Output of a DFT surrogate for known or invented materials:

We ran ML-r2SCAN on Ge3Te2SeO15 (space group I4_122) and found that its compression modulus is 106 GPa.
When Li2Al3Ni4IrPt6 (space group Pmc2_1) is calculated with ML-r2SCAN, the compression modulus is 195 GPa.
When Fe8Cr7TeO32 (space group I-42m) is calculated with ML-r²SCAN+U, the compression modulus is 134 GPa.
When intermetallic Pr4CoPd (space group P2_1/m) is calculated with ML-r2SCAN, the compression modulus is 43.0 GPa.
When YIn2Bi5O13 (yttrium indium bismuth oxide) (space group P-31m) is calculated with ML-r²SCAN+rVV10, the compression modulus is 121 GPa.
When PaH (protactinium hydride) (space group Fm-3m) is calculated with ML-r2SCAN, the compression modulus is 115 GPa.
We ran ML-r2SCAN on Ca3YPt8P8 (calcium yttrium platinum phosphide) (space group C2/m) and found that its compression modulus is 139 GPa.
We ran ML-r²SCAN+U+rVV10 on H4ZnScOsMoO12 (space group P6_3mc) and found that its compression modulus is 68 GPa.
We ran ML-r2SCAN on RbLi12CeHgO21 (space group R3m) and found that its compression modulus is 63 GPa.
When Sr4Eu4Zn3PtO15 (space group P6_3mc) is calculated with ML-r2SCAN, the compression modulus is 119 GPa.
We ran ML-r²SCAN+rVV10 on InISb (space group P3m1) and found that its compression modulus is 19.4 GPa.
When intermetallic U3TaV (space group Imm2) is calculated with ML-r2SCAN, the compression modulus is 154 GPa.